Machine-learning estimates, not calculations

According to surrogate r²SCAN+rVV10, I4/m Ti5Se4(100) on Fd-3m ScNi2(100) has a work of separation (WoS) of 1.53 J/m2.

At the surrogate r²SCAN+rVV10 level, the Cu6Sn5(100) (C2/c)/MgTiO3(10-14) (R-3) interface (remark: this method failed a lab check: work of separation) shows a work of separation (WoS) of 0.76 J/m2.

At the surrogate r²SCAN+rVV10 level, the TaSb2(20-1) (C2/m)/TlF(100) (Pbcm) interface (remark: this method failed a lab check: work of separation) shows a work of separation (WoS) of 0.39 J/m2.

According to surrogate r²SCAN+rVV10, the RuB2(110) (Pmmn)/LaS(100) (Fm-3m) interface has a work of separation (WoS) of 1.9 J/m2.

According to surrogate r²SCAN+rVV10, P21/c Bi2O3(010) on Imma MgB7(011) has a work of separation (WoS) of 1.82 J/m2.

At the surrogate r²SCAN+rVV10 level, R-3c Ti2O3(11-20) on Cmc21 Mg2PN3(100) (remark: this method failed a lab check: work of separation) shows a work of separation (WoS) of 1.2 J/m2.

According to surrogate r²SCAN+rVV10, the TcP3(100) (Pnma)/LiO(0001) (P63/mmc) interface has a work of separation (WoS) of 3.16 J/m2.

According to surrogate r²SCAN+rVV10, the Pd3Te2(021) (Cmcm)/Ir2Si(001) (Pnma) interface has a work of separation (WoS) of 2.7 J/m2.

According to surrogate r²SCAN+rVV10, the Pd3Te2(021) (Cmcm)/FePt(001) (P4/mmm) interface has a work of separation (WoS) of 3.31 J/m2.

At the surrogate r²SCAN+rVV10 level, the VN(100) (Fm-3m)/Cs2S(100) (Pnma) interface (remark: this method failed a lab check: work of separation) shows a work of separation (WoS) of 0.35 J/m2.

According to surrogate r²SCAN+rVV10, Nb(110) bonded to Si-terminated Ti3SiC2(0001) (312 MAX structure) (remark: this method has passed no lab check, and failed one on pairs that react) has an interfacial cleavage energy of 4.74 J/m2.

According to surrogate r²SCAN+rVV10, the TiRe(100) (Pm-3m)/WS2(0001) (P63/mmc) interface (remark: this method failed a lab check: work of separation) has a work of separation (WoS) of 1.57 J/m2.

At the surrogate r²SCAN+rVV10 level, the TiSe2(0001) (P-3m1)/Al2O3(0001) (R-3c) interface (remark: this method failed a lab check: work of separation) shows a work of separation (WoS) of 0.45 J/m2.

At the surrogate r²SCAN+rVV10 level, the NbGe2(10-10) (P6222)/FeCo(110) (Pm-3m) interface shows a work of separation (WoS) of 3.52 J/m2.

According to surrogate r²SCAN+rVV10, the Sn(100) (I41/amd)/FeSe2(001) (Pnnm) interface (remark: this method failed a lab check: work of separation) has a work of separation (WoS) of 1.13 J/m2.

According to surrogate r²SCAN+rVV10, the Zr5Al3C(0001) (P63/mcm)/InSe(0001) (R3m) interface (remark: this method failed a lab check: work of separation) has a work of separation (WoS) of 1.74 J/m2.